{"compound": "orthorhombic NbO8Sr4V", "space_group": "Cmmm", "method": "ML-r²SCAN", "m_h* [m_0]": 8.4}
{"compound": "trigonal K3NaO6Te2", "space_group": "P-3m1", "method": "ML-r²SCAN", "m_h* [m_0]": 4.6}
{"compound": "orthorhombic Na2HNbO3·5H2O", "space_group": "Pmn21", "method": "ML-r2SCAN+rVV10", "m_h* [m_0]": 18.1}
{"compound": "orthorhombic O4Y2Zn", "space_group": "Pnma", "method": "ML-r²SCAN", "m_h* [m_0]": 2.58}
{"compound": "triclinic CrNi3O3S12V4", "space_group": "P1", "method": "ML-r2SCAN+U", "m_h* [m_0]": 3.8}
{"compound": "hexagonal BrClGdH", "space_group": "P63mc", "method": "ML-r2SCAN+rVV10", "m_h* [m_0]": 2.12}
{"compound": "tetragonal Cl2F2Fr2Hg", "space_group": "I4/mmm", "method": "ML-r2SCAN+rVV10", "m_h* [m_0]": 2.38}
{"compound": "trigonal AsBr6CdCs", "space_group": "P312", "method": "ML-r2SCAN+rVV10", "m_h* [m_0]": 12.8}
{"compound": "cubic Cl6K2RbYb", "space_group": "Fm-3m", "method": "ML-r2SCAN+rVV10", "m_h* [m_0]": 5.6}
{"compound": "orthorhombic GdKMnTe3", "space_group": "Cmcm", "method": "ML-r2SCAN+rVV10", "m_h* [m_0]": 1.12}
{"compound": "tetragonal Al2Mg2N4Sr", "space_group": "P4/m", "method": "ML-r²SCAN", "m_h* [m_0]": 1.44}
{"compound": "monoclinic ClCoFeO4", "space_group": "C2/c", "method": "ML-r2SCAN+U", "m_h* [m_0]": 2.62}
{"compound": "monoclinic Cs2H3O8PSe", "space_group": "P21/c", "method": "ML-r²SCAN", "m_h* [m_0]": 27.3}
{"compound": "KCuFe2Cl8", "space_group": "P-3", "method": "ML-r2SCAN+U+rVV10", "m_h* [m_0]": 13.2}
{"compound": "monoclinic GeO3Sn", "space_group": "C2/m", "method": "ML-r2SCAN+rVV10", "m_h* [m_0]": 1.19}
{"compound": "YC2O2N2H10Cl2", "space_group": "P-1", "method": "ML-r2SCAN+rVV10", "m_h* [m_0]": 6.3}
{"compound": "triclinic C12H30P4O4", "space_group": "P-1", "method": "ML-r2SCAN+rVV10", "m_h* [m_0]": 9.5}
{"compound": "triclinic BrCeMoO4", "space_group": "P-1", "method": "ML-r2SCAN+U", "m_h* [m_0]": 23.3}
{"compound": "rhombohedral AsBi3Te3", "space_group": "R3m", "method": "ML-r2SCAN+rVV10", "m_h* [m_0]": 0.265}
{"compound": "monoclinic C15H17FN2O5", "space_group": "P21", "method": "ML-r2SCAN+rVV10", "m_h* [m_0]": 13.0}
{"compound": "orthorhombic BrPoSc", "space_group": "Pmmn", "method": "ML-r2SCAN+rVV10", "m_h* [m_0]": 0.296}
{"compound": "triclinic Bi2La2Pb7Se13", "space_group": "P-1", "method": "ML-r²SCAN", "m_h* [m_0]": 0.60}
{"compound": "monoclinic As3Ge6H9O5S", "space_group": "Cc", "method": "ML-r2SCAN+rVV10", "m_h* [m_0]": 2.24}
{"compound": "orthorhombic Ca2Cs3F19ZnZr2", "space_group": "Immm", "method": "ML-r²SCAN", "m_h* [m_0]": 10.9}